cubic AgGaRuZn (F4̄3m); ML-DFT (r2SCAN); plasma frequency 5.54 eV